Within ML-r²SCAN, CoGa in contact with gallium nitride (000-1) is found to have an interfacial energy σ of 1.32 J/m^2.
Within ML-r²SCAN, ScNiGa2 in contact with SiGe(110) is found to have an interfacial energy σ of 0.65 J/m^2.
Pt3Si on GaAs(110) was studied in ML-r²SCAN, where its interfacial energy σ equals 0.46 J/m^2.
Within ML-r²SCAN, V2Ga5 in contact with Ga2AsSb(001) is found to have an interfacial energy σ of 1.04 J/m^2.
NiBi2 in contact with Cd2SeTe(001) was studied in ML-r²SCAN, where its interfacial energy σ equals 0.38 J/m^2.
ruthenium in contact with gallium arsenide (001) was studied in ML-r²SCAN, where its interfacial energy σ equals 1.44 J/m^2.
Within ML-r²SCAN, AuAl2 on AlN(0001) is found to have an interfacial energy σ of 2.00 J/m^2.
rhenium in contact with InGaP2(001) was studied in ML-r²SCAN, where its interfacial energy σ equals 1.02 J/m^2.
Pd5B2 in contact with aluminum antimonide (001) was studied in ML-r²SCAN, where its interfacial energy σ equals -0.03 J/m^2.
Sc3RuC4 in contact with silicon(001), with Li segregation was studied in ML-r²SCAN, where its interfacial energy σ equals 0.18 J/m^2.
Er5Si3 in contact with silicon(001), with Au segregation was studied in ML-r²SCAN, where its interfacial energy σ equals 0.30 J/m^2.
Within ML-r²SCAN, MgIn in contact with O-terminated diamond(111) is found to have an interfacial energy σ of -5.15 J/m^2.
niobium digermanide in contact with CdZnTe2(001) was studied in ML-r²SCAN, where its interfacial energy σ equals 1.16 J/m^2.
NiZn on CdSe(10-10) was studied in ML-r²SCAN, where its interfacial energy σ equals 0.80 J/m^2.
Within ML-r²SCAN, PdSn3 on SiGe(001) is found to have an interfacial energy σ of 0.64 J/m^2.
Within ML-r²SCAN, lanthanum in contact with aluminum nitride (0001) is found to have an interfacial energy σ of 0.95 J/m^2.
Within ML-r²SCAN, Fe3Si on CdZnTe2(001) is found to have an interfacial energy σ of 2.07 J/m^2.
Within ML-r²SCAN, VPt2 in contact with SiGe(110) is found to have an interfacial energy σ of -0.19 J/m^2.
Within ML-r²SCAN, TiZn3 on H-terminated diamond(111) is found to have an interfacial energy σ of 0.25 J/m^2.
MoNi3 on 4H-SiC(000-1) was studied in ML-r²SCAN, where its interfacial energy σ equals 1.39 J/m^2.
ZrNi2Ga on CdSe(000-1) was studied in ML-r²SCAN, where its interfacial energy σ equals -0.39 J/m^2.
V2Ga5 on H-terminated diamond(001) was studied in ML-r²SCAN, where its interfacial energy σ equals 1.51 J/m^2.
Within ML-r²SCAN, PdSn4 on 6H-SiC(0001) is found to have an interfacial energy σ of 1.55 J/m^2.
Within ML-r²SCAN, Ca2N on Ga2AsP(001) is found to have an interfacial energy σ of -0.56 J/m^2.
LaRh3 in contact with SiGe(001) was studied in ML-r²SCAN, where its interfacial energy σ equals -1.17 J/m^2.
Within ML-r²SCAN, dimolybdenum nitride in contact with zinc sulfide (001) is found to have an interfacial energy σ of 1.12 J/m^2.
Within ML-r²SCAN, LaGa2 in contact with aluminum nitride (000-1) is found to have an interfacial energy σ of 1.70 J/m^2.
pentamagnesium digallide in contact with InGaAs2(001) was studied in ML-r²SCAN, where its interfacial energy σ equals 0.08 J/m^2.
hafnium trialuminide in contact with aluminum phosphide (001) was studied in ML-r²SCAN, where its interfacial energy σ equals 1.14 J/m^2.
Within ML-r²SCAN, rhodium germanide in contact with boron phosphide (001) is found to have an interfacial energy σ of 1.08 J/m^2.
Within ML-r²SCAN, V2C on 4H-SiC(000-1) is found to have an interfacial energy σ of 2.71 J/m^2.
Within ML-r²SCAN, V2AlC on GaP(110) is found to have an interfacial energy σ of 0.59 J/m^2.